Estimates for ideal, clean interfaces

[ML-predicted r²SCAN+rVV10] orthorhombic Zn2SnO4 (100) [spinel (110)] on rhombohedral RbIO3 (11-20): work of separation = 1.01 J/m²
[ML-predicted r²SCAN+rVV10] orthorhombic Hf3AlN (001) on cubic Pt (111): work of separation = 5.27 J/m²
[ML-predicted r²SCAN+rVV10] tetragonal Ti5Te4 (110) on W (110) (Im-3m): work of separation = 2.38 J/m²
[ML-predicted r²SCAN+rVV10] Cu (111) on anti-anatase-structured Mo2N (101) (remark: this method has passed no lab check, and failed one on pairs that react): work of separation = 2.81 J/m²
[ML-predicted r²SCAN+rVV10] cubic TaN (100) on monoclinic HfTe3 (001): work of separation = 1.23 J/m²
[ML-predicted r²SCAN+rVV10] Im-3m V(110) on Ia-3 Dy2O3(110) (remark: this method failed a lab check: work of separation): work of separation = 2.25 J/m²
[ML-predicted r²SCAN+rVV10] Cu (111) on monoclinic tungsten trioxide-structured WO3 (−101) (remark: this method failed a lab check: a work of adhesion's change between two substrates): work of separation = 0.81 J/m²
[ML-predicted r²SCAN+rVV10] tetragonal Zr3Ge (100) on cubic Al (100): work of separation = 3.15 J/m²
[ML-predicted r²SCAN+rVV10] Pm-3m Sc3InN(100) on Fd-3m Ge(100) (remark: this method failed a lab check: work of separation): work of separation = 2.22 J/m²
[ML-predicted r²SCAN+rVV10] cubic Y2C3 (100) on tetragonal ZrAl3 (001): work of separation = 2.31 J/m²
[ML-predicted r²SCAN+rVV10] Pm-3n W(100) on Pnma Co2Si(001): work of separation = 5.51 J/m²
[ML-predicted r²SCAN+rVV10] monoclinic Pd7Se2 (100) on TiO2 (101) (P4_2/mnm) (remark: this method failed a lab check: work of separation): work of separation = 0.97 J/m²
[ML-predicted r²SCAN+rVV10] Pm-3m TiIr3(111) on P-3m1 PtTe2(0001): work of separation = 2.04 J/m²
[ML-predicted r²SCAN+rVV10] Rh (111) on WC-terminated ζ-Fe2N-structured W2C (110) (remark: this method has passed no lab check, and failed one on pairs that react): work of separation = 4.78 J/m²
[ML-predicted r²SCAN+rVV10] hexagonal Ti5Si3 (10-10) on tetragonal Nb5Te4 (100): work of separation = 1.75 J/m²
[ML-predicted r²SCAN+rVV10] GaSe (0001) (P-6m2) on cubic SnTe (100): work of separation = 0.27 J/m²
[ML-predicted r²SCAN+rVV10] cubic Au (110) on orthorhombic Y3Ge4 (001): work of separation = 2.67 J/m²
[ML-predicted r²SCAN+rVV10] cubic Ta (110) on hexagonal LaZn5 (0001): work of separation = 3.72 J/m²
[ML-predicted r²SCAN+rVV10] cubic Ir (110) on orthorhombic PrScO3 (101) (remark: this method failed a lab check: work of separation): work of separation = 2.43 J/m²
[ML-predicted r²SCAN+rVV10] Pnma PtSi(101) on I4/mmm Ba2ZnN2(110) (remark: this method failed a lab check: work of separation): work of separation = 1.69 J/m²
[ML-predicted r²SCAN+rVV10] tetragonal YVO4 (110) on orthorhombic Cu2HgSiS4 (110): work of separation = 0.53 J/m²
[ML-predicted r²SCAN+rVV10] cubic YZn (110) on rhombohedral KTbS2 (10-14) (remark: this method failed a lab check: work of separation): work of separation = 1.32 J/m²
[ML-predicted r²SCAN+rVV10] orthorhombic ZnSiN2 (010) on cubic MnS (100): work of separation = 1.93 J/m²
[ML-predicted r²SCAN+rVV10] P21/m HfTe3(001) on P63/mmc Co(10-10): work of separation = 1.62 J/m²